Ni3B on 4H-SiC(000-1)
functional: ML-r2SCAN with HSE06 band edges
remark: this method failed a lab check
n-SBH: 1.25 eV

ZrSi₂/GaN (0001)
functional: ML-r2SCAN with HSE06 band edges
remark: this method failed a lab check
n-SBH: 0.53 eV